Estimates from a network trained on simulations for possibly hypothetical materials (not first-principles results)

When La9In2GaFe3S21 in P21/c (at 300 K) is calculated with ML-r2SCAN+rVV10, the lattice thermal conductivity without isotope scattering is 0.90 W/(m K).
When the (11-2) surface plane of monoclinic Ti10S9 (titanium sulfide) in C2/m is calculated with ML-r2SCAN, the surface formation energy is 0.84 J m⁻².
When orthorhombic GeNbO4 (012) in P2_12_12 is calculated with ML-r2SCAN+U, the surface formation energy is 0.71 J m⁻².
We ran ML-r2SCAN on triclinic GdNb8In7B7N7O25 in P-1 and found that its average linear thermal expansion coefficient at 300 K is 6.4 ×10⁻⁶ K⁻¹.